# Machine-learning estimates for possibly hypothetical materials

Formula; Space group; Theory; Remark; Highest phonon wavenumber at q = 0 (without LO–TO splitting) [cm⁻¹]
Cs₂PbCl₆; Fm3̄m; ML-r²SCAN+rVV10; without LO-TO splitting; 272
Ba₂InNbN₄; Pmn2₁; ML-r²SCAN; without LO-TO splitting; 805